Learned estimates of DFT results for real and hypothetical materials (not simulated directly)

(0 0 1) Au₄Ca₁₀Zn₇ surface in P2₁, No. 4
functional: ML-r²SCAN
surface energy: 0.68 J/m²

(0 1 1̄) Al₈F₃Ga₇H₂NO₂₈Rb₁₅ surface in P1, No. 1
functional: ML-r²SCAN
surface energy: 0.78 J/m²

(1 0 3) AuCaPd surface in Pmm2, No. 25
functional: ML-r²SCAN
surface energy: 0.89 J/m²

(0 0 1) Cu₂MoSe₄ surface in I4̄2m, No. 121
functional: ML-r2SCAN+rVV10
surface energy: 0.17 J/m²